TiCl (space group P-3m1) | ML-r2SCAN+rVV10 | interband imaginary permittivity ε″ at 1.5 eV: 9.7
RuCu2Pd2 (space group C2/m, no. 12) | ML-r²SCAN | interband imaginary permittivity ε″ at 1.5 eV: 43.7
SnCu2Y2 (space group P4/mbm, no. 127) | ML-r²SCAN | interband imaginary permittivity ε″ at 1.5 eV: 22.1
Sc4CrIn3 (space group P4/mmm) | ML-r²SCAN | interband imaginary permittivity ε″ at 1.5 eV: 20.8
Ho2Si2Ni3Ru (space group P3c1, no. 158) | ML-r²SCAN | interband imaginary permittivity ε″ at 1.5 eV: 23.7
Pd3Si2S2 (space group I213) | ML-r²SCAN | interband imaginary permittivity ε″ at 1.5 eV: 18.8
Rh4Ru2Hf2La (space group Pc, no. 7) | ML-r²SCAN | interband imaginary permittivity ε″ at 1.5 eV: 35.6
La6GeSb2 (space group Amm2, no. 38) | ML-r2SCAN+rVV10 | interband imaginary permittivity ε″ at 1.5 eV: 20.1
Rh2Ca3Ge7 (space group Cmmm, no. 65) | ML-r²SCAN | interband imaginary permittivity ε″ at 1.5 eV: 21.6
CuMn2Sr2 (space group Immm, no. 71) | ML-r²SCAN | interband imaginary permittivity ε″ at 1.5 eV: 17.7
InSbPO (space group P4/nmm, no. 129) | ML-r²SCAN | interband imaginary permittivity ε″ at 1.5 eV: 6.12
Pd6Sb2As (space group C2/m, no. 12) | ML-r²SCAN | interband imaginary permittivity ε″ at 1.5 eV: 23.4
Pt12TiY3 (space group P4/mmm, no. 123) | ML-r²SCAN | interband imaginary permittivity ε″ at 1.5 eV: 24.5
Ca2Cu2SbAs (space group P-6m2) | ML-r2SCAN+rVV10 | interband imaginary permittivity ε″ at 1.5 eV: 1.91
Bi3Ag9Ba (space group C2/m, no. 12) | ML-r²SCAN | interband imaginary permittivity ε″ at 1.5 eV: 26.9
Ni4LaS8 (space group R-3m, no. 166) | ML-r²SCAN | interband imaginary permittivity ε″ at 1.5 eV: 11.8
ZnMn4Ir (space group F-43m) | ML-r²SCAN | interband imaginary permittivity ε″ at 1.5 eV: 34.3
Pt2Ga27Ca4Sr3 (space group P1, no. 1) | ML-r²SCAN | interband imaginary permittivity ε″ at 1.5 eV: 33.7
Fe6Mn3Ti4Tm3B6 (space group Pnma, no. 62) | ML-r²SCAN | interband imaginary permittivity ε″ at 1.5 eV: 28.0
SnZnAg2 (space group P4/mmm, no. 123) | ML-r²SCAN | interband imaginary permittivity ε″ at 1.5 eV: 25.4
Pb3Ti5O (space group P63/mcm, no. 193) | ML-r²SCAN | interband imaginary permittivity ε″ at 1.5 eV: 21.8
barium nickelate (space group Pm-3m, no. 221) | ML-r2SCAN+U | interband imaginary permittivity ε″ at 1.5 eV: 6.18
CuTiSi (space group P4/nmm, no. 129) | ML-r²SCAN | interband imaginary permittivity ε″ at 1.5 eV: 21.9
Cu2Co3Al8Li3Si4 (space group P-3m1, no. 164) | ML-r²SCAN | interband imaginary permittivity ε″ at 1.5 eV: 16.8
LaPd2Ga (space group Pna21) | ML-r²SCAN | interband imaginary permittivity ε″ at 1.5 eV: 24.7
Zn4Pd6Sr (space group P-6m2, no. 187) | ML-r²SCAN | interband imaginary permittivity ε″ at 1.5 eV: 21.9
Si4RuIr2In (space group R-3m, no. 166) | ML-r²SCAN | interband imaginary permittivity ε″ at 1.5 eV: 14.0
Lu3Sb2P (space group P-3m1, no. 164) | ML-r²SCAN | interband imaginary permittivity ε″ at 1.5 eV: 12.6
Mg4Sc7SnSb2As14Pd12 (space group P-4m2, no. 115) | ML-r²SCAN | interband imaginary permittivity ε″ at 1.5 eV: 17.0
AuZnAl5Sr (space group Immm, no. 71) | ML-r²SCAN | interband imaginary permittivity ε″ at 1.5 eV: 27.9
Y10InGeTe6S2 (space group R3m) | ML-r2SCAN+rVV10 | interband imaginary permittivity ε″ at 1.5 eV: 10.4
Zn2MgCa6N3 (space group Cmce, no. 64) | ML-r²SCAN | interband imaginary permittivity ε″ at 1.5 eV: 6.04